Surrogate-model predictions

At the surrogate r2SCAN+rVV10 level, a W (110) coating on YB6 (111) (remark: this method has passed no lab check, and failed one on pairs that react) shows an ideal work of separation of 3.77 J/m². According to surrogate r2SCAN+rVV10, a film of PdCoO2 (0001) (R-3m) on Ba2PbO4 (110) (I4/mmm) (remark: this method failed a lab check: work of separation) has an ideal work of separation of 2.43 J/m². According to surrogate r2SCAN+rVV10, a film of ScTaO4 (11-1) (P2/c) on BaS3 (001) (P-42_1m) has an ideal work of separation of 0.72 J/m². According to surrogate r2SCAN+rVV10, Pm-3n Nb3Ge(111) on P63/mmc Mg(0001) has an ideal work of separation of 2.08 J/m². According to surrogate r2SCAN+rVV10, a film of TaRu (110) (P4/mmm) on TiIr3 (111) (Pm-3m) has an ideal work of separation of 5.66 J/m². According to surrogate r2SCAN+rVV10, a film of Bi4O7 (010) (P-1) on KMgF3 (100) (Pm-3m) has an ideal work of separation of 0.27 J/m². At the surrogate r2SCAN+rVV10 level, Pm-3m YZn(100) on R-3c LaAlO3(0001) (remark: this method failed a lab check: work of separation) shows an ideal work of separation of 1.42 J/m². According to surrogate r2SCAN+rVV10, Pca21 ZrO2(210) on Pbcn CaNb2O6(100) has an ideal work of separation of 1.61 J/m². At the surrogate r2SCAN+rVV10 level, a film of Ta (100) (Im-3m) on FeNi3 (100) (Pm-3m) shows an ideal work of separation of 4.72 J/m². At the surrogate r2SCAN+rVV10 level, a film of V2GaC (0001) (P6_3/mmc) on V3Sb (100) (Pm-3n) shows an ideal work of separation of 4.45 J/m². At the surrogate r2SCAN+rVV10 level, a film of NbSb2 (20-1) (C2/m) on HfRu (100) (Pm-3m) shows an ideal work of separation of 3.09 J/m². At the surrogate r2SCAN+rVV10 level, I4/mcm W2B(001) on Fm-3m PtSn2(111) shows an ideal work of separation of 2.73 J/m². At the surrogate r2SCAN+rVV10 level, a film of W (100) (Im-3m) on HgCdO2 (010) (C2/m) (remark: this method failed a lab check: work of separation) shows an ideal work of separation of 3.8 J/m². According to surrogate r2SCAN+rVV10, Pm-3m FeRh(100) on I-4 ZnGa2Te4(100) (remark: this method failed a lab check: work of separation) has an ideal work of separation of 1.48 J/m². At the surrogate r2SCAN+rVV10 level, a film of Ti (0001) (P6_3/mmc) on MnPd (001) (P4/mmm) shows an ideal work of separation of 4.4 J/m². According to surrogate r2SCAN+rVV10, a film of NiSi2 (111) (Fm-3m) on BaAu2P4 (001) (Fddd) (remark: this method failed a lab check: work of separation) has an ideal work of separation of 1.61 J/m². According to surrogate r2SCAN+rVV10, a film of KHgF3 (100) (Pm-3m) on BaSnO3 (100) (Pm-3m) has an ideal work of separation of 1.78 J/m². According to surrogate r2SCAN+rVV10, a film of Cr3C2 (001) (Pnma) on TlErS2 (0001) (R-3m) (remark: this method failed a lab check: work of separation) has an ideal work of separation of 0.93 J/m². At the surrogate r2SCAN+rVV10 level, Fd-3m La2Hf2O7(110) on F-43m AlSb(110) shows an ideal work of separation of 0.7 J/m². At the surrogate r2SCAN+rVV10 level, a film of InGaAs2 (100) (P-4m2) [zincblende (110)] on BaSrTi2O6 (110) (I4mm) [perovskite (100)] shows an ideal work of separation of 0.69 J/m². According to surrogate r2SCAN+rVV10, Fm-3m NaCl(100) on P42/nmc Zn3P2(001) has an ideal work of separation of 0.45 J/m². At the surrogate r2SCAN+rVV10 level, a film of W (100) (Im-3m) on NbIr3 (100) (Pm-3m) shows an ideal work of separation of 6.18 J/m². At the surrogate r2SCAN+rVV10 level, a film of HfN (100) (Fm-3m) on RbLaS2 (10-11) (R-3m) (remark: this method failed a lab check: work of separation) shows an ideal work of separation of 0.62 J/m². At the surrogate r2SCAN+rVV10 level, a film of FeAl6 (001) (Cmcm) on Ti3Se4 (10-10) (P6_3/m) shows an ideal work of separation of 1.53 J/m². At the surrogate r2SCAN+rVV10 level, an Al (001) coating on Zr-terminated SrZrO3 (010) (remark: this method failed a lab check: a work of adhesion's change between two substrates) shows an ideal work of separation of 1.21 J/m². At the surrogate r2SCAN+rVV10 level, a film of KPrTe2 (0001) (R-3m) on C (111) (Fd-3m) shows an ideal work of separation of 0.98 J/m². According to surrogate r2SCAN+rVV10, a film of WN (10-10) (P-6m2) on La (111) (Fm-3m) has an ideal work of separation of 3 J/m². At the surrogate r2SCAN+rVV10 level, a film of AlB2 (0001) (P6/mmm) on Na2PtO2 (011) (Immm) (remark: this method failed a lab check: work of separation) shows an ideal work of separation of 0.9 J/m². At the surrogate r2SCAN+rVV10 level, a film of TaS2 (0001) (P6_3/mmc) on WC (10-10) (P-6m2) shows an ideal work of separation of 0.62 J/m². At the surrogate r2SCAN+rVV10 level, a film of AuSn (0001) (P6_3/mmc) on ZnS (0001)A (P6_3mc) [4H polytype] (remark: this method failed a lab check: work of separation) shows an ideal work of separation of 1.33 J/m². At the surrogate r2SCAN+rVV10 level, a film of Pb3O4 (110) (Pbam) on CaSO4 (001) (Cmcm) shows an ideal work of separation of 0.29 J/m². At the surrogate r2SCAN+rVV10 level, Pd(001) on TiSi(001) (FeB structure) (remark: this method has passed no lab check, and failed one on pairs that react) shows an ideal work of separation of 4.18 J/m².